Predictions of a model fitted to DFT for real and hypothetical materials (not first-principles results).

When NaMgF3(010) on a BaZrO3(110) substrate is calculated with ML-r2SCAN+rVV10, the shortest interatomic distance across the interface is 1.93 Å.
When TaGe2(0001) on a Nd(0001) substrate is calculated with ML-r2SCAN+rVV10, the shortest interatomic distance across the interface is 2.88 Å.
When P63/mmc Ru(0001) on Fm-3m TiN(100) is calculated with ML-r2SCAN+rVV10, the shortest interatomic distance across the interface is 2.19 Å.
We ran ML-r2SCAN+rVV10 on Fd-3m Si(110) on P-421m BaSe3(001) and found that its shortest interatomic distance across the interface is 2.27 Å.
When P4/mmm TiAlN2(001) [rock salt (100)] on P-6m2 TaN(10-10) is calculated with ML-r2SCAN+rVV10, the shortest interatomic distance across the interface is 2.02 Å.
We ran ML-r2SCAN+rVV10 on R-3m HgIn(11-20) on Fd-3m ZnGa2O4(111) and found that its shortest interatomic distance across the interface is 2.19 Å.
When Ge(110) on a ZnSnAs2(110) substrate is calculated with ML-r2SCAN+rVV10, the shortest interatomic distance across the interface is 2.41 Å.
When Si(111) on a Ba4As2O(001) substrate is calculated with ML-r2SCAN+rVV10, the shortest interatomic distance across the interface is 2.38 Å.
When SiC(110) (F-43m) on a NiO(100) substrate is calculated with ML-r2SCAN+rVV10, the shortest interatomic distance across the interface is 1.68 Å.
We ran ML-r2SCAN+rVV10 on Fe2B(211) on a BaSiO3(001) substrate and found that its shortest interatomic distance across the interface is 1.87 Å.
When P-42m AgIn5Se8(001) on F-43m GaAs(110) is calculated with ML-r2SCAN+rVV10, the shortest interatomic distance across the interface is 2.72 Å.
We ran ML-r2SCAN+rVV10 on GeSb2Te4(0001) on a SnO2(100) substrate and found that its shortest interatomic distance across the interface is 3.05 Å.